Machine-learning estimates, not calculations

Fm-3m HoTe(100) on I-42d CdSiAs2(101) | estimated r2SCAN+rVV10 (remark: this method failed a lab check: work of separation) | ideal work of separation: 0.74 J m-2
I41/amd Mo2N(100) on Pmmn Cu3Al(001) | estimated r2SCAN+rVV10 | ideal work of separation: 2.91 J m-2
AgScO2 (0001) deposited on Zn2PN3 (100) | estimated r2SCAN+rVV10 | ideal work of separation: 1.65 J m-2
Ir2P (110) deposited on BaWO4 (001) | estimated r2SCAN+rVV10 (remark: this method failed a lab check: work of separation) | ideal work of separation: 0.65 J m-2